Estimates, from a fitted model

# ML-estimated thermal expansion coefficient [×10⁻⁶ K⁻¹]; ML-estimated ΔH_f [eV/atom]
Sn0.6Mn0.4: 18.9, -0.08
Ba2NdVO6: 8.8, -3.2
Li2MgZrSn2: 15.8, -0.47
Si7Al: 4.7, 0.01
Sb0.97As0.03 (Cmce): 13.8, -0.01
Sr0.96Ba0.04LiAlF6: 17.6, -3.9
Ni2NCl: 14.5, -0.34
CsMn2FeH7: 18.1, -0.17